* Mn2Tl9 [Amm2, No. 38]: ML-r2SCAN shear modulus 7.9 GPa